# Predictions of a model fitted to DFT for known or invented materials (not first-principles results)

Within ML-DFT (r2SCAN), TiAu8Pt6 (space group P4mm) is found to have an Im ε_inter at ħω = 5 eV of 5.67.
Within ML-r2SCAN+rVV10 with HSE06 band edges, a selenium-on-gold antisite defect (Se_Au) in CdAu2SnSe4 (space group C2/c) (defect formation energy minimized over growth conditions) (remark: further charges may be stable) is found to have a formation energy at the VBM for charge state +1 of 0.59 eV.
HfTaCu3 (space group Cmcm) was studied in ML-DFT (r2SCAN), where its quasi-static Q_LSPR (−ε1/ε2) at 633 nm equals 0.18.
Pt2PS (space group R-3m) was studied in ML-r2SCAN+rVV10, where its estimated band gap including spin-orbit coupling equals 0.00 eV.